Surrogate-model predictions for known or invented materials

When a (11-20)-oriented surface of intermetallic TaMnCo4 (P3m1) is calculated with ML-r2SCAN, the adsorption energy of O by r2SCAN is -1.90 eV.
We ran ML-r2SCAN+U on NiSeO2 (C2) and found that its energy of formation is -0.80 eV per atom.
When BaLuYSn2Se (I-4m2) is calculated with ML-r2SCAN+rVV10, the bulk modulus is 54 GPa.
When Pd3AuBi2Sb6 (R-3) is calculated with ML-r2SCAN, the predicted band gap is 0.00 eV.
When MgBe3Te4 (magnesium beryllium telluride) (P2_1) is calculated with ML-r2SCAN+rVV10, the energy of formation is -0.55 eV per atom.
When a S_{F} center in yttrium fluoride (YF3) (Pnma) is calculated with ML-DD-RSH-CAM (remark: further charges may be stable), the transition level above valence band (0/-1) is 7.02 eV.
We ran ML-r2SCAN on La2Bi4O9 (lanthanum bismuth oxide) (I-4) and found that its static permittivity is 38.9.
When Ta diffusion via vacancies in Gd10Ta5Si3 (gadolinium tantalum silicide) (Pbca) (path: the easiest) is calculated with ML-r2SCAN on a learned potential's paths, the migration barrier is 1.68 eV.
We ran ML-r2SCAN on the interface between crystalline Pt3Nb and amorphous HfO2, with 7 O/nm² at the interface (remark: a learned potential made the glass) and found that its unrelaxed work of separation is 3.53 J/m².
We ran ML-r2SCAN on barium in silver at 500 K and found that its free energy of segregation to grain boundaries is -1.41 eV.
When amorphous Ga33Se67 is calculated with ML-r2SCAN+rVV10 (remark: a learned potential made the glass), the Young's modulus is 28.0 GPa.
When KBiO2 (potassium bismuth oxide) (C2/c) is calculated with ML-r2SCAN, the electronic permittivity is 3.95.
We ran ML-r2SCAN on the (111) surface of AlIn (Fm-3m) and found that its work function is 4.01 eV.
When Ba3La3Cr3Ga2Mo5O24 (P-1) is calculated with ML-HSE06, the electronic permittivity is 5.89.
When the P6_3/mmc Cd(10-10)/I4/mmm Cs2HgO2(001) contact is calculated with ML-r2SCAN+rVV10 with HSE06 band edges (remark: this method failed a lab check), the electron barrier is 2.10 eV.
When R-3m Bi(01-12) covered by Im-3m W(110) is calculated with ML-r2SCAN+rVV10 (remark: this method failed a lab check), the work of separation is 2.24 J/m².